Estimates for ideal, clean interfaces

ML-estimated r2SCAN+rVV10 predicts that cubic Cu3VS4(110) grown on orthorhombic BaNb2O6(010) has a work of separation of 0.67 J m⁻².
ML-estimated r2SCAN+rVV10 gives cubic K2Pt(111) grown on tetragonal CuGaSe2(101) a work of separation of 0.52 J m⁻².
ML-estimated r2SCAN+rVV10 predicts that MoSi2-type TaNi2(112) grown on orthorhombic BaI2(001) (remark: this method failed a lab check: work of separation) has a work of separation of 0.89 J m⁻².
ML-estimated r2SCAN+rVV10 predicts that tetragonal V8N(100) grown on tetragonal BaTe2(100) (remark: this method failed a lab check: work of separation) has a work of separation of 2.53 J m⁻².
ML-estimated r2SCAN+rVV10 gives Fm-3m Rh(111) on P63/mmc Zr2InN(0001) a work of separation of 5.91 J m⁻².
ML-estimated r2SCAN+rVV10 gives Fm-3m Pb(111) on Cmc21 WP2(010) a work of separation of 1.09 J m⁻².
ML-estimated r2SCAN+rVV10 predicts that cubic Pd13Te3(100) grown on B27-TiB(001) has a work of separation of 4.45 J m⁻².
ML-estimated r2SCAN+rVV10 predicts that tetragonal Mo3B2(100) grown on tetragonal Sr4P2O(001) (remark: this method failed a lab check: work of separation) has a work of separation of 2.25 J m⁻².
ML-estimated r2SCAN+rVV10 predicts that tetragonal TiAl3(112) grown on cubic SnTe(110) (remark: this method failed a lab check: work of separation) has a work of separation of 1.1 J m⁻².
ML-estimated r2SCAN+rVV10 predicts that orthorhombic YF3(101) grown on tetragonal SrWO4(112) has a work of separation of 1.1 J m⁻².
ML-estimated r2SCAN+rVV10 gives tetragonal WSi2(101) grown on cubic LaZn(110) a work of separation of 2.85 J m⁻².
ML-estimated r2SCAN+rVV10 predicts that cubic InSb(111)A grown on rhombohedral RbLaSe2(0001) has a work of separation of 0.26 J m⁻².
ML-estimated r2SCAN+rVV10 gives tetragonal SnO2(100) grown on P-AuBr(001) a work of separation of 0.23 J m⁻².
ML-estimated r2SCAN+rVV10 predicts that a CoAl(110) coating on SrVO3(110) (remark: this method has passed no lab check, and failed one on pairs that react) has a work of separation of 1.4 J m⁻².
ML-estimated r2SCAN+rVV10 predicts that P-3m1 PtTe2(0001) on P-3m1 PdTe2(0001) has a work of separation of 0.68 J m⁻².
ML-estimated r2SCAN+rVV10 gives orthorhombic Hf3AlN(021) grown on tetragonal Sr2Nb5O9(001) a work of separation of 2.25 J m⁻².